A fitted model's guesses for known or invented materials (not first-principles results).

[ML-r²SCAN] Nd-Au-Sn compound Nd₃Au₆Sn₅ [#59]: plasma frequency = 3.20 eV
[ML-GGA-PBEsol] Sc-Zr-Ni-Bi compound Sc₄ZrNi₂Bi [#140]: estimated band gap = 0.00 eV
[ML-r²SCAN+rVV10] ScCu3Bi2O [Cm]: bulk modulus = 74 GPa
[ML-r²SCAN+rVV10] a-Al₂O₃-Nb₂O₅-HfO₂-Bi₂O₃ (28.3 mol% Nb₂O₅, 23 mol% HfO₂ and 9.7 mol% Bi₂O₃, balance Al₂O₃) (remark: a learned potential made the glass): formation energy = -2.98 eV/atom